Task: estimate the ML-HSE06+SOC result for a Ge<sub>0.1875</sub>Si<sub>0.8125</sub>/Ge<sub>0.5</sub>Si<sub>0.5</sub> heterostructure on Si<sub>0.6875</sub>Ge<sub>0.3125</sub>(001) (remark: this method failed a lab check).
Answer: band offset CBM(Si<sub>0.5</sub>Ge<sub>0.5</sub>) − CBM(Si<sub>0.8125</sub>Ge<sub>0.1875</sub>) 0.23 eV